Surrogate-model predictions

According to ML-estimated r2SCAN meta-GGA, vanadium migration by the vacancy mechanism in SiC (F-43m) (3C, on Si's site, paired with a vacancy of Si, charge +2) has a migration barrier of 5.02 eV.
At the ML-estimated HSE06 level, C on the O site paired with a O vacancy in charge state +2 in garnet Y3Al5O12 shows a rate-limiting migration barrier of 1.66 eV.
According to ML-r2SCAN, the +3 state of P_O with a neighbouring V_O in monoclinic HfO2 has a migration barrier of 2.44 eV.
At the ML-estimated r2SCAN level, the Ru interstitial carrying total charge 0 in HfSiO4 (zircon-type) shows a migration enthalpy of 0.99 eV.
At the estimated r2SCAN level, Ta atom at an interstitial site with charge +1 in WSe2 (P63/mmc) (bulk 2H) shows a migration barrier of 1.53 eV.
According to ML-predicted r2SCAN, Be_int in charge state +2 in CdTe (F-43m) (zinc-blende) has a long-range migration barrier of 0.69 eV.
At the estimated r2SCAN level, the 0 state of C(i) in rutile GeO2 shows a migration barrier of 1.53 eV.
According to ML-r2SCAN, Mn(Si) diffusing via V(Si) in TiSi2 (Fddd) (C54) has a kinetic barrier to long-range diffusion of 1.23 eV.
According to estimated r2SCAN, interstitially diffusing Au [-1] in wurtzite ZnO has a migration enthalpy of 0.95 eV.
According to surrogate r2SCAN, Ge on interstitial sites carrying total charge 0 in cubic BN has a rate-limiting migration barrier of 1.75 eV.